Estimated by a model fitted to DFT

monoclinic ZrO2, As_O-H_i pair | surrogate HSE06 | binding energy of the pair in charge state +2 0.53 eV
zinc-blende GaAs, nearest-neighbour configuration of an interstitial Ni atom and the Se-on-As substitution | estimated HSE06 | binding energy for E_F pinned at the conduction band's bottom 0.04 eV
β-Ga2O3, Ta on Ga's site next to interstitial Cl | estimated HSE06 | binding energy (positive if they attract) (Fermi level at mid-gap) -0.43 eV
wurtzite AlN (P63mc), Ag on Al's site next to interstitial H | estimated HSE06 | complex binding energy for total charge -3 -0.75 eV
hexagonal GaN, Hf_Ga-Na_Ga pair | ML-estimated HSE06 | neutral binding energy 3.32 eV
alpha-Al2O3, nitrogen substituting for oxygen beside lithium at an aluminum site | estimated HSE06 | binding energy when E_F lies at the conduction band's bottom -1.43 eV
Si-I, complex of a V_Si vacancy and an extra, interstitial cobalt atom | ML-HSE06 | binding energy (attraction positive) for v_Si(-2) + Co_i(0) → v_Si–Co_i(-2) 2.01 eV
4H-SiC, Ag on C's site next to B on C's site | ML-estimated HSE06 | reaction energy gain for Ag_C(-2) + B_C(-1) → Ag_C–B_C(-3) -0.35 eV
zincite (ZnO), complex of As in place of one Zn atom and interstitial H | ML-HSE06 | binding energy (attraction positive) for As_Zn(+1) + H_i(+1) + 2 e⁻ → As_Zn–H_i(0) 0.14 eV
zinc-blende GaP (F-43m), complex of Al on the Ga site and Ti at a Ga site | estimated HSE06 | binding energy of the -1 complex 0.02 eV
m-HfO2, interstitial Li atom paired with an interstitial vanadium atom | estimated hybrid DFT (HSE06) | binding energy Eb (positive if bound) for neutral pair from neutral constituents 1.1 eV
α-quartz GeO2 (P3121), Cd at a site normally held by Ge adjacent to Ti on the Ge sublattice | ML-HSE06 | binding energy of the pair in charge state +1 0.62 eV
C (Fd-3m), Mg substituting for C paired with one Ru atom in place of a host C atom at nearest-neighbour distance | surrogate HSE06 | defect-pair binding energy for Mg_C(-2) + Ru_C(+1) → Mg_C–Ru_C(-1) 4.15 eV
zinc-blende InP (F-43m), complex of B in place of one In atom and a Ga atom occupying an In site | ML-HSE06 | complex binding energy with E_F at the valence band's top -0.08 eV
germanium, Sb occupying one Ge site next to Be occupying one Ge site | ML-HSE06 | binding energy with the Fermi level at the conduction band's bottom 0.76 eV
fluorite CaF2, Mg on Ca's site next to Ti on Ca's site | estimated HSE06 | pair binding energy (Mg_Ca(0) + Ti_Ca(-1) → Mg_Ca–Ti_Ca(-1)) 0.26 eV
bulk hexagonal BN, nearest-neighbour configuration of the P_B substitutional defect and Re on the B sublattice | ML-estimated HSE06 | binding energy of the complex formed via P_B(0) + Re_B(-1) → P_B–Re_B(-1) 1.55 eV
zinc-blende AlAs (F-43m), F_As-Na_i complex | estimated HSE06 | reaction energy gain for F_As(+1) + Na_i(+1) → F_As–Na_i(+2) 0.04 eV
hafnon, HfSiO4, first-neighbour pair formed by Na at an interstitial site and the V_O defect | estimated HSE06 | binding energy, neutral complex from neutral partners 2.35 eV
β-Si3N4, complex of the Si vacancy and an extra Mn atom between lattice sites at nearest-neighbour separation | ML-HSE06 | binding energy of the 0 complex 5.8 eV
anatase TiO2, Y_Ti-Zr_Ti pair | surrogate HSE06 | defect-pair binding energy for Y_Ti(-1) + Zr_Ti(0) → Y_Ti–Zr_Ti(-1) -0.09 eV
CuAu-I ordered InGaAs2 (P-4m2), Fe at an In site paired with a Lu atom occupying an In site, an ordered alloy | estimated HSE06 | energy gain upon Fe_In(-1) + Lu_In(0) → Fe_In–Lu_In(-1) 0.02 eV
bixbyite In2O3 (Ia-3), Ti at an In site beside substitutional S on the O sublattice | surrogate HSE06 | neutral-state association energy 0.05 eV
2H-MoS2 (P63/mmc), C_S-In_Mo complex | ML-estimated HSE06 | association energy for C_S(0) + In_Mo(-1) → C_S–In_Mo(-1) 0.46 eV
MgO (Fm-3m), nearest-neighbour configuration of interstitial Cu and Na substituting for Mg | ML-HSE06 | binding energy evaluated at mid-gap 0.63 eV
bulk 2H-WSe2, nearest-neighbor pair of nitrogen substituting for selenium and lanthanum at a tungsten site | ML-predicted HSE06 | E_B (neutral) 0.96 eV
rhombohedral LaAlO3, Ga on O's site next to La on O's site | surrogate HSE06 | energy gain upon Ga_O(+3) + La_O(+3) → Ga_O–La_O(+6) 0.53 eV
rutile SnO2, 1NN complex of the C_O substitutional defect with K occupying one Sn site | surrogate HSE06 | neutral binding energy 7.36 eV
quartz (SiO2) (P3221), nearest-neighbor pair of Y at a Si site and Sr at a Si site | ML-predicted HSE06 | equilibrium binding energy at the valence band's top -3.08 eV
hexagonal La2O3 (P-3m1), nearest-neighbor pair of Ti substituting for La and As in place of one La atom | ML-HSE06 | binding energy (positive if they attract) (between neutral defects) 0.43 eV
zircon, ZrSiO4, nearest-neighbor pair of a Cr atom at an interstitial site and Ga at a Zr site | ML-estimated HSE06 | binding energy (positive if they attract) (Ga_Zr(-1) + Cr_i(+2) → Ga_Zr–Cr_i(+1)) 1.77 eV
tetragonal SrTiO3, selenium replacing an oxygen atom beside substitutional lithium on the strontium sublattice | ML-HSE06 | equilibrium binding energy at mid-gap 0.51 eV